LiH3Rh2O8Pt2 (C2/c); ML-r2SCAN; clamped-ion dielectric permittivity ε(∞) 8.1
SrTiSi₃O₉ (P6̄c2); ML-r2SCAN; ion-clamped dielectric constant (r²SCAN) 3.09
SrThGe₂O₇ (C2); ML-r2SCAN; clamped-ion dielectric permittivity ε(∞) 3.37
BeBr₂ (P2₁3); ML-PBE0; clamped-ion dielectric permittivity ε(∞) 2.78
C₂₁H₁₅NO₃ (P1̄); ML-HSE06; clamped-ion dielectric permittivity ε(∞) 3.11
KBaLaSiO5 (Ima2); ML-r2SCAN; clamped-ion dielectric permittivity ε(∞) 3.29
AgTaS₃ (P3₁); ML-r2SCAN; clamped-ion dielectric permittivity ε(∞) 10.4
MgVAsPbO₈ (P6₃/mmc); ML-r2SCAN+U+rVV10 and HSE06; clamped-ion dielectric permittivity ε(∞) 4.20
GeAl2SiN4 (I-42m); ML-r2SCAN; ion-clamped dielectric constant (r²SCAN) 5.23
NaBeCl₃ (P1̄); ML-r2SCAN; ion-clamped dielectric constant (r²SCAN) 2.54
Na3Al3Si2Ge (P-3); ML-HSE06; clamped-ion dielectric permittivity ε(∞) 14.2
Al₄SnC₄ (P6₃mc); ML-r2SCAN; ion-clamped dielectric constant (r²SCAN) 7.73
CaSn(FeO₃)₂ (C2/m); ML-r2SCAN; clamped-ion dielectric permittivity ε(∞) 4.21
GaPO₄ (Cmcm); ML-HSE06; clamped-ion dielectric permittivity ε(∞) 3.00
CdTl2TiO6 (R3); ML-r2SCAN; clamped-ion dielectric permittivity ε(∞) 6.42
AsSF (P4/nmm); ML-HSE06; clamped-ion dielectric permittivity ε(∞) 6.04
Ba5TeS7 (Pmn21); ML-r2SCAN; ion-clamped dielectric constant (r²SCAN) 5.19
CeMnTeO₆ (Cc); ML-r2SCAN; clamped-ion dielectric permittivity ε(∞) 5.14
YBi₁₂Sc₁₁O₄₈ (C2); ML-HSE06; clamped-ion dielectric permittivity ε(∞) 4.68
CoTa₂O₆ (P4₂/mnm); ML-r2SCAN+U and HSE06; clamped-ion dielectric permittivity ε(∞) 4.80
ZnBi₂Se₄ (Fd3̄m); ML-r2SCAN; clamped-ion dielectric permittivity ε(∞) 11.5
PrClF2 (Pnma); ML-HSE06; clamped-ion dielectric permittivity ε(∞) 3.04
Rb₂FeH₄ (P4₂/mnm); ML-HSE06; clamped-ion dielectric permittivity ε(∞) 2.99
NaVO(PO₄) (P6̄2m); ML-HSE06; clamped-ion dielectric permittivity ε(∞) 3.40
GeTa(PO₄)₃ (R3c); ML-HSE06; clamped-ion dielectric permittivity ε(∞) 2.78
PS₂ (P2₁/c); ML-r2SCAN; clamped-ion dielectric permittivity ε(∞) 5.43
Ca₄SnAs₄ (P2₁2₁2₁); ML-r2SCAN; clamped-ion dielectric permittivity ε(∞) 9.5
Ba₂CaS₃ (P3̄m1); ML-HSE06; clamped-ion dielectric permittivity ε(∞) 4.40
YCr₇Sb₆W₂O₄₁ (R3̄m); ML-HSE06; clamped-ion dielectric permittivity ε(∞) 3.80
Na₃ScF₆ (R3); ML-HSE06; clamped-ion dielectric permittivity ε(∞) 1.90
ordered In₀.₅Ga₀.₅F₃ (R3̄); ML-HSE06; clamped-ion dielectric permittivity ε(∞) 2.18
MgMn(AsO₄)₂ (P1̄); ML-HSE06; clamped-ion dielectric permittivity ε(∞) 3.91